Compound	Functional	VBO (KMgF3 − BaS) [eV]
KMgF3 (110) deposited on BaS (100)	ML-r²SCAN+rVV10 with HSE06 band edges	-5.1